ML-r²SCAN gives Mn4Ca3Ga2 (C2/m) a single-crystal elastic constant C11 of 78 GPa.

ML-r²SCAN predicts that intermetallic ScMo (P4/nmm, no. 129) has a single-crystal elastic constant C11 of 224 GPa.

ML-r2SCAN+rVV10 gives the magnesium selenide MgSe2 (R3m, no. 160) a single-crystal elastic constant C11 of 95 GPa.

ML-r²SCAN predicts that Ga4Sb2AsP (P2/m) has a single-crystal elastic constant C11 of 119 GPa.

ML-r2SCAN+U gives the chromium nickel iridium oxide CrNiIrO6 (P42nm, no. 102) a single-crystal elastic constant C11 of 265 GPa.

ML-r²SCAN gives Ni6ZnAs2 (P-62m) a single-crystal elastic constant C11 of 264 GPa.

ML-r²SCAN gives intermetallic Ca4Co3CuSn4 (P31m, no. 157) a single-crystal elastic constant C11 of 108 GPa.

ML-r²SCAN predicts that the yttrium gallium osmium oxide YGaOsO6 (P-31c, no. 163) has a single-crystal elastic constant C11 of 290 GPa.

ML-r²SCAN gives Hf4Zn3 (Pmma) a single-crystal elastic constant C11 of 186 GPa.

ML-r²SCAN predicts that the yttrium ruthenium phosphide YRu5P3 (Pnma, no. 62) has a single-crystal elastic constant C11 of 351 GPa.

ML-r²SCAN gives intermetallic Y4MgPt2 (R-3m, no. 166) a single-crystal elastic constant C11 of 108 GPa.

ML-r2SCAN+rVV10 predicts that W2H3AgN4 (C2/c, no. 15) has a single-crystal elastic constant C11 of 173 GPa.

ML-r²SCAN gives intermetallic Hf2IrAl8 (P4/mmm, no. 123) a single-crystal elastic constant C11 of 233 GPa.

ML-r²SCAN predicts that Sc12Si12NiPd3 (I4/mmm, no. 139) has a single-crystal elastic constant C11 of 208 GPa.

ML-r²SCAN gives intermetallic BaAuZn2Ga (I4mm, no. 107) a single-crystal elastic constant C11 of 96 GPa.

ML-r²SCAN gives the yttrium tin selenide Y4Sn3Se (P4/ncc, no. 130) a single-crystal elastic constant C11 of 121 GPa.

ML-r2SCAN+U+rVV10 predicts that RhP5O15 (P21/m) has a single-crystal elastic constant C11 of 68 GPa.

ML-r²SCAN predicts that the sodium cadmium nitride Na2CdN (P63/mmc, no. 194) has a single-crystal elastic constant C11 of 76 GPa.

ML-r²SCAN gives ScPt4In (Amm2) a single-crystal elastic constant C11 of 280 GPa.

ML-r²SCAN gives Au6Pd6Cu3Zn19Sc12 (R-3m, no. 166) a single-crystal elastic constant C11 of 173 GPa.

ML-r²SCAN predicts that Hf3CuPd3Pt (Cm) has a single-crystal elastic constant C11 of 241 GPa.

ML-r²SCAN gives HfCd2 (P6/mmm) a single-crystal elastic constant C11 of 177 GPa.

ML-r²SCAN predicts that intermetallic V6CrSn (Pm-3, no. 200) has a single-crystal elastic constant C11 of 297 GPa.

ML-r²SCAN gives the nickel platinum selenide Ni2PtSe3 (P-3m1, no. 164) a single-crystal elastic constant C11 of 141 GPa.